Q: What does ML-DFT-r2SCAN give for CdGe₂NiO₁₂Si₃ (space group R3)?
A: The estimated VBM–CBM gap is 3.0 eV.

Task: estimate the ML-DFT-r2SCAN result for intermetallic Mg₄Pd₅Al (space group P4/mmm).
Answer: estimated VBM–CBM gap 0.0 eV

Q: What does ML-DFT-r2SCAN give for intermetallic SrRh₂Sn₂ (space group I4/mmm)?
A: The estimated VBM–CBM gap is 0.0 eV.

Task: estimate the ML-DFT-r2SCAN result for intermetallic NpCo₇Ir₁₄Rh₇ (space group I4/m).
Answer: estimated VBM–CBM gap 0.0 eV

Task: estimate the ML-DFT-r2SCAN result for intermetallic Hf₄AgIn (space group P4/mmm).
Answer: estimated VBM–CBM gap 0.0 eV

Task: estimate the ML-DFT-r2SCAN result for Al₁₇Ce₆Mg₂MoZn₂ (space group Pnma).
Answer: estimated VBM–CBM gap 0.0 eV

Q: What does ML-r²SCAN+rVV10 give for C22H18CuCl2S18Eu2 (space group P-1)?
A: The estimated VBM–CBM gap is 0.0 eV.

Q: What does ML-DFT-r2SCAN give for BeFe₅Ho₂Li₃Sc₁₃Ti₃ (space group P4/nmm) (remark: 4f levels left out)?
A: The estimated VBM–CBM gap is 0.0 eV.